Task: estimate the ML-r²SCAN+rVV10 result for In18.2Ta15.5O66.2 glass (remark: a learned potential made the glass).
Answer: energy of formation from the elements -2.49 eV atom⁻¹

Task: estimate the ML-r²SCAN+rVV10 with HSE06 band edges result for a V2C(010) [Pbcn] contact to AgScO2(01-12) [R-3m] (remark: this method failed a lab check).
Answer: n-type SBH 0.91 eV

Q: What does ML-r2SCAN give for tetragonal Zr2NbIr9 [P4/mmm]?
A: The estimated energy gap is 0.00 eV.

Task: estimate the ML-r2SCAN result for orthorhombic LaTm2Zn2Ga5 [Immm].
Answer: incompressibility 80 GPa

Task: estimate the ML-r²SCAN+rVV10 with HSE06 band edges result for the Al2O3(01−12) (corundum type)–Zn(0001) interface.
Answer: n-type SBH 3.66 eV

Q: What does an ML model of a dielectric-dependent hybrid+SOC give for an AgNbO3/PbZr0.25Sn0.75O3 heterostructure, coherently strained to (001)-oriented BaHf0.75Ti0.25O3 (remark: this method failed a lab check)?
A: The E_c(PbZr0.25Sn0.75O3) - E_c(AgNbO3) is 1.06 eV.

Q: What does ML-r²SCAN+rVV10 with HSE06 band edges give for antisite In on the Si sublattice in triclinic CuInSiTe4 [P-1] (remark: further charges may be stable)?
A: The (+1/0) donor level above the valence band is 0.03 eV.

Q: What does ML-r2SCAN give for cubic CsNb4Te8 [F-43m]?
A: The elastic shear modulus is 18.3 GPa.

Q: What does ML-HSE06+SOC give for GaSb/In0.3125Ga0.6875As0.4375Sb0.5625 on InP(110) (remark: this method failed a lab check)?
A: The E_c(In0.3125Ga0.6875As0.4375Sb0.5625) - E_c(GaSb) is -0.30 eV.

Q: What does ML-r2SCAN give for the interface between Pd3Zr and a-Al2O3 (remark: a learned potential made the glass; this method failed a lab check)?
A: The effective metal work function is 4.42 eV.

Task: estimate the ML-r²SCAN+rVV10, quasi-harmonic to first order result for tetragonal Mg3CdSe4 [I-42m].
Answer: r²SCAN orientation-averaged coefficient of linear thermal expansion at 300 K 4.8 ppm/°C

Task: estimate the ML model of the study of adsorption in HSE06+D4 (starting from r²SCAN's structures) result for rhombohedral Lu2AgSn3(02-21) [R-3m].
Answer: OH adsorption energy (HSE06+D4) -1.92 eV

Q: What does ML-HSE06+SOC give for a CdS0.5625Se0.3125Te0.125/InP heterostructure, coherently strained to (001)-oriented In0.125Al0.875As (remark: this method failed a lab check)?
A: The E_c(InP) - E_c(CdS0.5625Se0.3125Te0.125) is 0.34 eV.

Task: estimate the ML-r²SCAN+rVV10 result for tetragonal NaGdTe4 [P4/nbm].
Answer: valence-band hole effective mass 0.39 m_e

Task: estimate the ML-r²SCAN+rVV10 result for monoclinic Rb2Re3Se6 [C2/m].
Answer: estimated energy gap 1.18 eV

Q: What does ML-r²SCAN with HSE06 band edges give for Mn substituting for Zr in rhombohedral CaY2ZrO6 [R3] (remark: further charges may be stable)?
A: The (+1/0) donor level above the valence band is 1.34 eV.

Task: estimate the ML-HSE06 result for trigonal CdMnPuO6 [P-31c].
Answer: estimated energy gap 2.61 eV

Task: estimate the ML-r2SCAN result for triclinic Ag2MgZn3Ga2S8 [P1].
Answer: electronic dielectric constant 5.46

Task: estimate the ML-r2SCAN result for the (131) surface of SbNbRu2 [Cmmm].
Answer: work function Φ 4.31 eV

Q: What does ML-HSE06 give for Mg substituting for P in hexagonal Sr3(BO3)P [P6_3/mmc] (remark: further charges may be stable)?
A: The acceptor ionization energy (0/-1) is 2.33 eV.

Q: What does ML-r2SCAN give for Li4GeTe4 [Cc]?
A: The elastic shear modulus is 8.8 GPa.

Q: What does ML-r²SCAN+rVV10 give for the neutral Se vacancy in orthorhombic Mg3HgSe4 [Pmn2_1] (Se-rich)?
A: The defect formation energy is 2.63 eV.

Q: What does ML-r2SCAN give for rhombohedral NaLaO2(10-14) [R-3m]?
A: The ionisation energy is 4.08 eV.